K2Na2BeP2 in No. 12, lithium substitutional on beryllium by ML-r²SCAN+rVV10 with HSE06 band edges (remark: further charges may be stable) => transition level above valence band (0/-1) 0.9 eV
Ce3Ti3Ga2NiO16 in I41/amd by ML-r²SCAN+U => hole mass 4 m_e
Sr4CaAlZnIn in P3m1 by ML-r²SCAN+rVV10 => shear modulus 14 GPa
fluorite-type NiSi2 (110) grown on orthorhombic PbZrO3 (001) by ML-r²SCAN+rVV10 (remark: this method failed a lab check) => work of separation 1.1 J/m²
trigonal SrMg2N2 (10-11)/orthorhombic LaFeO3 (110) interface by ML-r²SCAN+rVV10 with HSE06 band edges => valence offset (film less substrate) 1.7 eV
Ta(110) on Pt2Si(112) (ThH2 structure) by ML-r²SCAN+rVV10 (remark: this method failed a lab check) => work of separation 4.4 J/m²
YMg4Cu2 in No. 136 by ML-r2SCAN => plasma frequency 4.5 eV
MgS/Si0.09375Ge0.90625 on In0.25Ga0.75As(001) by ML-HSE06 with spin–orbit coupling (remark: this method failed a lab check) => hole barrier from the first layer into the second -2.4 eV
Sc9Fe4Cu3Au8 in No. 71, (103) slab by ML-r2SCAN => work function 3.7 eV
CaNiCr2O8 in No. 3, (110) slab, from the bulk band edges by ML-r²SCAN+U => ionization potential 8.3 eV
Bi2AlTe4Br in No. 12 by ML-r²SCAN+D4 => predicted band gap 1.1 eV
amorphous Si8Sb16Te76 by ML-HSE06 (remark: a learned potential made the glass) => predicted gap without tail states 1.2 eV
amorphous Fe68B19Ta13 by ML-r2SCAN (remark: a learned potential made the glass) => density 9.3 g/cm³
Pd (palladium), Ga at infinite dilution by ML-r2SCAN => heat of solution from its element -2.0 eV
diamond (100) covered by TiAl by ML-r2SCAN => interface energy 2.8 J/m²
La2MnN2 in No. 139, neutral nitrogen monovacancy, N-rich growth conditions by ML-r2SCAN => formation energy 3.0 eV
SrMgCdP2 in C2/m, P on Cd's site by ML-HSE06 (remark: further charges may be stable) => transition level above valence band (+1/0) 0.9 eV
Ti2Ni2AlBi in No. 122, tin substitutional on bismuth by ML-HSE06 (remark: further charges may be stable) => transition level above valence band (0/-1) 0.0 eV
rock-salt MgO (100)/vacancy-ordered double perovskite Cs2ZrCl6 (100) interface, fit 2 by ML-r²SCAN+rVV10 with HSE06 band edges => valence offset (film less substrate) 1.1 eV
KNbO3/PbTiO3 (substrate: NaTa0.75Nb0.25O3(001)) by an ML model of a dielectric-dependent hybrid with spin–orbit coupling (remark: this method failed a lab check) => electron barrier from the first layer into the second 0.6 eV
Tl(0001) on TiO2-ended BaTiO3(001) (cubic perovskite structure) by ML-r²SCAN+rVV10 (remark: this method failed a lab check) => work of separation 0.7 J/m²
kagome CoSn (0001) contact to rhombohedral Bi2Se3 (0001) by ML-r²SCAN+rVV10 with HSE06 band edges (remark: this method failed a lab check) => electron barrier -0.6 eV
HfSnSe3 in No. 62, T = 300 K by ML-r²SCAN+rVV10 => isotopically pure lattice thermal conductivity 1.6 W/(m K)
Mn3CrFeSiB2 in No. 146 by ML-PBEsol => bulk modulus 263 GPa